Values estimated by a neural network for materials that may not exist (not calculations):

With ML-r²SCAN+rVV10, we obtain for PuO2(MoO3) (space group P21/m) a magnetization of 0.362 T.